According to ML-r²SCAN+U, Co5O8 (C2) has an average electron effective mass of 3.3 m0. At the ML-r²SCAN+rVV10 level, bilayer Os2SiTe4 (remark: this method failed a lab check) shows a work of separation of 0.416 J m⁻². According to ML-r2SCAN, amorphous W30B60N10 (remark: a learned potential made the glass; the modulus is about 15% above a fully relaxed glass's) has a Young's modulus E of 273 GPa. At the ML-r2SCAN level, Ta3Ni8Al (P3m1) shows a plasma energy of 2.23 eV. According to ML-r²SCAN+rVV10, Tl2CaCeO4 (P2/m) has a mh* of 0.78 m0. According to ML-r2SCAN, Cs7SbTe2 (Cmc21) has an optical dielectric constant calculated with r2SCAN of 4.81. At the ML-r2SCAN level, the (10-12) surface of Re2OsC (P63/mmc) shows an E_vac − EF of 4.91 eV. According to ML-r²SCAN+rVV10, a-Hf-Zr-O-N (cation ratio Hf:Zr = 59:41, N/(N+O) = 0.13) (remark: a learned potential made the glass) has a formation energy of -3.41 eV/atom. According to ML-r²SCAN+rVV10, a-Si0.68P0.32Ox (remark: a learned potential made the glass) has a formation energy of -2.72 eV/atom. According to ML-HSE06 + SOC, a Zn0.4375Cd0.5625Se/Hg0.5Zn0.5Se heterostructure (substrate: GaP0.3125Sb0.6875(001)) (remark: this method failed a lab check) has a valence band offset Ev(Zn0.4375Cd0.5625Se) − Ev(Hg0.5Zn0.5Se) of -0.25 eV. According to ML-r²SCAN with HSE06's shift, a-Sn0.6Ga0.33Zn0.07Ox (remark: a learned potential made the glass; this method failed a lab check) has an estimated E_Tauc of 2.40 eV. According to ML-r²SCAN+rVV10, Mg3Sb5Te9S (P1) has an elastic shear modulus of 13.2 GPa. At the ML-r²SCAN+D3 level, amorphous Sb17As11Te38Se34 (remark: a learned potential made the glass) shows a formation energy of -0.01 eV/atom. According to ML-HSE06, the (110) surface of KCdPO4·H2O (Pmn21) (from the bulk band edges) has an ionization potential (IP) of 6.88 eV. According to ML-r²SCAN+rVV10 with HSE06 band edges, I41/amd Sn(110) on I-42d MgSnP2(110) (remark: this method failed a lab check) has a Schottky barrier height for electrons of 0.86 eV. At the ML-r²SCANh level, LiBiAs4O4F16 (C2) shows a static dielectric constant of 6.45.